A fitted model's guesses:

Within ML-r2SCAN meta-GGA, Co2SrBa3O9 in C2/c is found to have an E_ZPE of 53.3 meV/atom.